The following values are all machine-learning estimates of the named functional's results, rather than calculations or measurements. Some random noise has been added.

ML-predicted HSE06 puts the neutral binding energy (referenced to the two isolated neutral defects, positive if pairing is favoured) for SiGe containing Fe on the Ge sublattice and the Au_Ge substitutional defect as nearest neighbours at about 0.0 eV.
The entry for ZrGe on SiGe(110) with an interstitial Zr atom at the interface (remark: an idealized interface) records the ML-predicted r2SCAN segregation energy as -1.1 eV.
ML-predicted r2SCAN+rVV10 relaxed adhesion energy (work per area to split the interface, minimized over which surface keeps the impurity) for Sn-ended 211 MAX-type Zr2SnC(0001) coated with Cr(110), with 4.1e14 atoms/cm² of Cl at the boundary (remark: this method has passed no lab check, and failed one on pairs that react): 0.7 J/m².
The entry for a complex of one Y atom in place of a host Ge atom and an interstitial Ni atom at nearest-neighbour separation in Ge (Fd-3m) records the ML-predicted HSE06 binding energy (energy released when two neutral defects form a neutral pair) as 2.53 eV.
